# Output of a DFT surrogate for possibly hypothetical materials (not simulated directly)

formula	space group	case	theory	remark	result
Ba4Ge3O10	I4/mmm	(001) surface, from the bulk band edges	ML-r²SCAN	-	IP 3.08 eV
Tl in Mo at 450 K	-	-	ML-r²SCAN	-	grain boundary segregation free energy -1.39 eV
amorphous Hf74Al21Sc5 oxide	-	-	ML-r²SCAN+rVV10	a learned potential made the glass	ΔEf -3.65 eV atom⁻¹
amorphous Ge27Sb9Se26Te38	-	-	ML-r²SCAN+D3	a learned potential made the glass	formation energy E_f -0.04 eV atom⁻¹
Ba2GaZrO6	P21/c	-	ML-r²SCAN+U	-	E_form -2.88 eV atom⁻¹
rubidium tetrabromozincate	Pnma	(001) facet, from the bulk band edges	ML-HSE06	-	IP 6.75 eV
film of Ga(010) on C54-type TiSi2(001)	-	-	ML-r²SCAN+rVV10	this method failed a lab check	ideal work of separation 2.12 J/m2
Zr in the Ni matrix (T = 400 K)	-	-	ML-r²SCAN	-	grain boundary segregation free energy -1.16 eV